Machine-learning estimates, not calculations

formula	method	remark	result
NbRh3(100) with a SrPd2(100) overlayer	ML-r2SCAN+rVV10	-	work of separation (WoS) 3.61 J/m^2
Re(0001) with a V5Si3(100) overlayer	ML-r2SCAN+rVV10	-	work of separation (WoS) 5.27 J/m^2
tetragonal YSi2(103) with an AuSn4(001) overlayer	ML-r2SCAN+rVV10	-	work of separation (WoS) 1.05 J/m^2
Mg2GeO4(111) with a BaZnOS(110) overlayer	ML-r2SCAN+rVV10	-	work of separation (WoS) 1.89 J/m^2
BaTe2(112) with a TiN(100) overlayer	ML-r2SCAN+rVV10	this method failed a lab check: work of separation	work of separation (WoS) 0.75 J/m^2
Fm-3m MnO(100) on I4/mmm Cs2HgO2(001)	ML-r2SCAN+rVV10	-	work of separation (WoS) 0.54 J/m^2
Cmmm Nb5B6(010) on P42/nmc Nb4O5(100)	ML-r2SCAN+rVV10	-	work of separation (WoS) 4.55 J/m^2
t-HfO2(001) with a KNiF3(100) overlayer	ML-r2SCAN+rVV10	-	work of separation (WoS) 1.1 J/m^2
Cu2HgSiSe4(010) with a SrMg2As2(10-11) overlayer	ML-r2SCAN+rVV10	-	work of separation (WoS) 0.6 J/m^2
P6422 TaSi2(10-10) on P4/mbm Mo3B2(100)	ML-r2SCAN+rVV10	-	work of separation (WoS) 4.84 J/m^2
Ca(001) deposited on Sr2TiO4(001)	ML-r2SCAN+rVV10	this method failed a lab check: a work of adhesion's change between two substrates	interfacial cleavage energy 0.76 J/m^2
Si3Ge(112) [diamond structure (110)] with a NdPdBi(110) overlayer	ML-r2SCAN+rVV10	-	work of separation (WoS) 1.86 J/m^2